Machine-learning estimates, not calculations

Compound & Theory & Remark & Work of separation [J m⁻²] \\
\hline
Fm-3m Rh(110) deposited on Pnma GdScO3(001) & estimated r2SCAN+rVV10 & this method failed a lab check: work of separation & 2.22 \\
Pm-3m YPd3(100) deposited on Fd-3m SrPd2(100) & estimated r2SCAN+rVV10 & - & 2.84 \\
P-6m2 NbN(10-11) deposited on Pm-3m NiAl(110) & estimated r2SCAN+rVV10 & - & 3.34 \\
P-6m2 LiPd(0001) deposited on Pm-3m NdB6(111) & estimated r2SCAN+rVV10 & - & 2.37 \\
K(110) on top of Ta2O5(110) & estimated r2SCAN+rVV10 & this method failed a lab check: a work of adhesion's change between two substrates & 1.23 \\
Hf(0001) on top of quartz-type SiO2(0001) & estimated r2SCAN+rVV10 & this method failed a lab check: a work of adhesion's change between two substrates & 0.36 \\
Cmcm CaAg(001) on I41md NbP(101) & estimated r2SCAN+rVV10 & - & 2.3 \\
CuZn(110) on top of LaGaO3(010) & estimated r2SCAN+rVV10 & this method failed a lab check: a work of adhesion's change between two substrates & 1.77 \\
P4/mbm Hf3Ge2(111) deposited on R-3m MgCN2(01-12) & estimated r2SCAN+rVV10 & this method failed a lab check: work of separation & 1.14 \\
F-43m BN(110) on P21/c BaO2H2(001) & estimated r2SCAN+rVV10 & - & 0.48 \\
C2/c ZnSiO3(110) deposited on P2_1/m HfSe3(001) & estimated r2SCAN+rVV10 & - & 0.26 \\
Pm-3m SmRh(110) deposited on P6/mmm YGa2(0001) & estimated r2SCAN+rVV10 & - & 2.53 \\
Cmcm CaPtO3(011) deposited on Cmcm InBr(010) & estimated r2SCAN+rVV10 & - & 1.34 \\
La(001) on Nb2O5(100) (B-type pentoxide structure) & estimated r2SCAN+rVV10 & this method failed a lab check: a work of adhesion's change between two substrates & 2.56 \\
Cmcm YSi(111) deposited on C2/c Y2GeO5(20-1) & estimated r2SCAN+rVV10 & this method failed a lab check: work of separation & 1.36 \\
P2_1 Te2O5(001) deposited on Fm-3m Rb2S(111) & estimated r2SCAN+rVV10 & - & 0.69 \\
Fm-3m CoSi2(111) deposited on Fm-3m Cu(110) & estimated r2SCAN+rVV10 & - & 3.1 \\
Fm-3m VH2(111) on I-42d CuGaS2(101) & estimated r2SCAN+rVV10 & this method failed a lab check: work of separation & 0.98 \\
I4/m Ti4O5(001) on Im-3m Mo(100) & estimated r2SCAN+rVV10 & - & 3.42 \\
Ni(001) on top of SrSnO3(001) & estimated r2SCAN+rVV10 & this method failed a lab check: a work of adhesion's change between two substrates & 2.3 \\
Pm-3m YAg(110) deposited on I-42d SiO2(110) & estimated r2SCAN+rVV10 & this method failed a lab check: work of separation & 2.45 \\
Li(110) on top of tetragonal zirconia-type HfO2(101) & estimated r2SCAN+rVV10 & this method failed a lab check: a work of adhesion's change between two substrates & 1.36 \\
P6422 TaSi2(10-10) on Fd-3m LaRh2(110) & estimated r2SCAN+rVV10 & - & 4.37 \\
Fd-3m MgIn2S4(100) deposited on I4/mmm Ca4Sb2O(001) & estimated r2SCAN+rVV10 & - & 0.71 \\